Estimates, from a fitted model

For each compound: ML-estimated band gap energy [eV]; ML-estimated melting temperature [K]; ML-estimated average atomic volume [Å^3]; ML-estimated Debye characteristic temperature [kelvin]
Be0.4Zn0.6O is 4.63, 1925, 9.75, 580
PdSe0.02S1.98 is 0.75, 1021, 19.07, 251
YbCd2As2 is 0.66, 1300, 23.9, 223
Ru1.99Ir0.01Sn3 is 0.04, 1491, 18.76, 309
Lu(GaSe2)3 is 2.23, 1303, 24.9, 219
In2Cu2GeS6 is 1.85, 1216, 21.1, 267
Sc9Ag3HgP6S31 is 2.06, 1230, 21.6, 273
Sr3Dy4O9 is 5.33, 2449, 15.67, 382